Estimated by a model fitted to DFT

ML-r2SCAN+rVV10 run on Fm-3m AgCl(100)/I4/m XeIF7(001) finished: work of separation = 0.2 J/m²
ML-r2SCAN+rVV10 run on P6/mmm ScB2(11-20)/Im-3m Fe(111) finished: work of separation = 3.9 J/m²
ML-r2SCAN+rVV10 run on R-3m NaInS2(10-11) on P63mc CdBr2(0001) finished: work of separation = 0.2 J/m²
ML-r2SCAN+rVV10 run on Pnnm CaBr2(010)/P6_3/mmc InGaO3(0001) finished: work of separation = 0.6 J/m²
ML-r2SCAN+rVV10 run on P6_3/mmc Zr3Al3C5(0001)/Pnma Ca3AsN(110) (remark: this method failed a lab check: work of separation) finished: work of separation = 1.1 J/m²
ML-r2SCAN+rVV10 run on Pnma CoB(210)/I4/mcm W2B(001) finished: work of separation = 5.6 J/m²
ML-r2SCAN+rVV10 run on Ama2 Sr2SnS4(010)/Fm-3m Cs2ZrCl6(110) finished: work of separation = 0.3 J/m²
ML-r2SCAN+rVV10 run on P4/mbm Mo3B2(201) on P-4m2 AlInAs2(112) [zincblende (110)] (remark: this method failed a lab check: work of separation) finished: work of separation = 2.1 J/m²